ML estimates for real and hypothetical materials (not simulated directly)

We ran ML-r2SCAN on amorphous Ni58B34Si8 (remark: a learned potential made the glass) and found that its mass density ρm is 7.32 g/cm3.
When the NiTe₂/ML BiOI contact is calculated with ML-r2SCAN+rVV10 with HSE06 band edges (remark: this method failed a lab check), the Schottky barrier to the conduction band is -0.15 eV.
When the β-Al₀.₅In₀.₂₅Ga₁.₂₅O₃/β-AlIn₀.₂₅Ga₀.₇₅O₃ heterojunction grown on β-Al₀.₅Ga₁.₅O₃(010) is calculated with an ML model of a dielectric-dependent hybrid with spin–orbit coupling (remark: this method failed a lab check), the valence band offset ΔEv (positive if lower in the second layer) is 0.19 eV.
We ran ML-HSE06 on Na₃(NO₃)(SeO₄)·Cu₂O (P2₁/m) and found that its predicted band-gap energy is 3.48 eV.
When amorphous Si79Ca21 oxide is calculated with ML-r2SCAN (remark: a learned potential made the glass), the static relative permittivity εr is 5.69.
When the Mo(111)/ML PbI₂ contact is calculated with ML-r2SCAN+rVV10, the work of adhesion W_adh for rigid separation is 0.74 J m⁻².
When AgGaS₂(101) on Ca₃Ti₂O₇(100) is calculated with ML-r2SCAN+rVV10 (remark: this method failed a lab check), the ideal work of separation is 0.88 J m⁻².
We ran ML-r2SCAN on Au₇LaZn₅ (Imm2) and found that its formation energy is -0.39 eV/atom.